In place of calculations or measurements, all entries below give a machine-learned model's estimate of what the named method would yield. Some random noise has been added.

Property: interface segregation energy (referenced to the dopant inside the semiconductor, negative if the best interface site attracts it); system: Sn at a site normally held by Ge where Hf5Si3 meets Ge(001) (remark: an idealized interface); ML-estimated r2SCAN value: -0.07 eV.
[ML-estimated r2SCAN] The interfacial segregation energy for As substituting for Ge at the interface between LaGe (relaxed from COD 7222537) and Ge(001) (remark: an idealized interface) is -1.3 eV.
Within ML-estimated r2SCAN, the interface segregation energy (referenced to the dopant inside the semiconductor, negative if the best interface site attracts it) for an interface between Ba and SiGe(110) containing Te at a site normally held by Si (remark: an idealized interface) comes to -3.2 eV.
Entry for an interstitial Au atom at the boundary between SiGe(001) and a film of HfC (remark: an idealized interface): ML-estimated r2SCAN bulk-to-interface transfer energy (dopant energy at the best interface site minus that in the semiconductor) = -3.4 eV.
We report the ML-estimated r2SCAN energy of segregation (dopant at the optimal interface site minus dopant in the semiconductor) for Hf on SiGe(001) with Bi on the Si sublattice at the interface (remark: an idealized interface) as -2.2 eV.
In ML-estimated r2SCAN, the segregation energy (best interface site versus semiconductor bulk, negative values favour pile-up) associated with a single Te atom replacing Si at the buried interface of amorphous TiO2-covered Si(001) (remark: an idealized interface; a learned potential made the glass) is -0.8 eV.
Using ML-estimated r2SCAN, we find that the interface segregation energy (referenced to the dopant inside the semiconductor, negative if the best interface site attracts it) for N substituting for Si where C49-TiSi2 meets SiGe(001) (remark: an idealized interface) is about -3.3 eV.
The table lists the ML-estimated r2SCAN energy of segregation (dopant at the optimal interface site minus dopant in the semiconductor) for In on a host lattice site at the TiGe2 (C54)/Ge(111) interface (remark: an idealized interface) as -0.3 eV.
Q: What is the ML-estimated r2SCAN interfacial segregation energy (energy at the preferred interface site, taking the semiconductor interior as zero) for Bi substituting for Ge at the junction of TaGe2 and Ge(111) (remark: an idealized interface)? A: about -1.6 eV.
For one Cu atom in an interstitial position at the Ge(001) face beneath a layer of RhSi (remark: an idealized interface), we find the ML-estimated r2SCAN segregation energy to be -1.7 eV.
At the ML-estimated r2SCAN level, the bulk-to-interface transfer energy (dopant energy at the best interface site minus that in the semiconductor) for the Se_Si substitutional defect in the interfacial region of PtGe/Si(001) (remark: an idealized interface) is -1.7 eV.
The ML-estimated r2SCAN number for the best-site segregation energy of an extra Ru atom between lattice sites at the interface of Si(111) with an overlayer of Hf3Si2 (remark: an idealized interface) is -2.6 eV.
The short answer is that the ML-estimated r2SCAN segregation energy (energy change on moving the dopant from inside the semiconductor to its most stable interface site) for an interface between HfOs (relaxed from COD 1523505) and Si(110) containing As on the Si sublattice (remark: an idealized interface) is -0.7 eV.
Question: For Au at an interstitial site where Pd2B meets Si(001) (remark: an idealized interface), what is the segregation energy (dopant energy at the best interface site minus that inside the semiconductor) in ML-estimated r2SCAN? Answer: -2.5 eV.
If you need the segregation energy (minimum dopant energy over interface sites minus its energy within the semiconductor) for an interface between NiGe and Ge(111) containing substitutional Mg on the Ge site (remark: an idealized interface), ML-estimated r2SCAN gives about -1.6 eV.
ML-estimated r2SCAN predicts the segregation energy per dopant atom for the F interstitial at the Sc3RuC4/Si(110) interface (remark: an idealized interface) to be -3.51 eV.
The short answer is that the ML-estimated r2SCAN interface segregation energy (referenced to the dopant inside the semiconductor, negative if the best interface site attracts it) for the Nb/SiGe(001) interface with Sb on the Si sublattice (remark: an idealized interface) is about -0.9 eV.
Question: For the C_i defect at an interface site in the AuSn/Si(001) stack (remark: an idealized interface), what is the interface segregation energy (referenced to the dopant inside the semiconductor, negative if the best interface site attracts it) in ML-estimated r2SCAN? Answer: -1.6 eV.
